Within ML-r2SCAN + spin-orbit coupling, K5HfAs3 [P21/c, monoclinic] is found to have a valence spin splitting of 0.00 meV.
Within ML-r2SCAN+U, Li2BaCoV2O8 [P-3, trigonal] is found to have a vibrational free energy (100 K) of 68.9 meV/atom.
a Ti(0001) coating on HfSiO4(101) (zircon structure) was studied in ML-r2SCAN+rVV10, where its spacing equals 1.90 Å.
Within ML-r2SCAN+rVV10, a Nb(110) coating on Mo2C(110) (ζ-Fe2N structure) (remark: this method failed a lab check) is found to have a work of adhesion (at most twice the metal's surface energy) of 4.58 J/m².
Within ML-r2SCAN+rVV10 with HSE06 band edges, a cubic Mo(110) contact on rhombohedral KNdTe2(10-11), lattice match 2 (remark: this method failed a lab check; 4f levels left out) is found to have a hole barrier of 1.24 eV.
Within ML-DD-RSH-CAM, an As-for-Ge substitution (As_Ge) in Sr2GeSe4 [Ama2, orthorhombic] (remark: further charges may be stable) is found to have a transition level below conduction band (+1/0) of 1.02 eV.
Within ML-r2SCAN shifted to the HSE06 gap, Cu2Mg(VO4)2 [P21, monoclinic] is found to have a direct absorption at 589 nm of 0.0 per μm.
LiSr4Ge4N8F [P4nc, tetragonal] was studied in ML-r²SCAN, where its hole polaron mass equals 3.14 m_e.
Within ML-r²SCAN, Ti8AlGa2 [Fdd2, orthorhombic] is found to have a formation energy with spin-orbit coupling of -0.30 eV/atom.
AsCo4VSe8 [I-42m] was studied in ML-r²SCAN, where its vibrational free energy (200 K) equals 12.7 meV/atom.
K4Fe3CaF12 [Im-3m, cubic] was studied in ML-r2SCAN + spin-orbit coupling, where its valence spin splitting coefficient α equals 0.0000 eV Å.
TmRuO4Cl [P-1, triclinic] (at T = 300 K) was studied in ML-r²SCAN, where its isochoric heat capacity equals 2.05 MJ/(m³ K).
Rb2K12Se7 [P63/mmc, hexagonal] was studied in ML-HSE, where its reflectance below the gap equals 0.084.
Within ML-r²SCAN, CsZnMnF5 [Imma, orthorhombic] is found to have a distance to the next valence band of 0.164 eV.
Y2Bi4O9 [P-3c1] was studied in ML-r2SCAN shifted to the HSE06 gap + spin-orbit coupling, where its birefringence at long wavelengths equals 0.056.
FeNi5P [P4/mmm] was studied in ML-r²SCAN, where its density equals 8.07 g/cm³.